Machine-learning estimates, not calculations

| crystal | method | remark | work of separation [J/m²] |
|---|---|---|---|
| film of Ag2F (10-10) on CaGa4O7 (100) | ML-estimated r²SCAN+rVV10 | this method failed a lab check: work of separation | 1.3 |
| film of Sr2Ge (100) on GdAlO3 (110) | ML-estimated r²SCAN+rVV10 | - | 1.4 |
| film of Pb (111) on MnPt (110) | ML-estimated r²SCAN+rVV10 | - | 2.08 |
| P-62m Pd2Ge(10-10) on P42/mnm RuO2(100) | ML-estimated r²SCAN+rVV10 | - | 1.76 |
| Au(111) on ReB2(11−20) (rhenium diboride structure) | ML-estimated r²SCAN+rVV10 | this method has passed no lab check, and failed one on pairs that react | 3.14 |
| Au (111)/B-terminated aluminium diboride-structured MgB2 (10−14) interface | ML-estimated r²SCAN+rVV10 | this method has passed no lab check, and failed one on pairs that react | 2.25 |
| film of TaS2 (0001) on NiS (02-21) | ML-estimated r²SCAN+rVV10 | - | 0.63 |
| film of KMgF3 (110) on Cu2WS4 (001) | ML-estimated r²SCAN+rVV10 | - | 0.23 |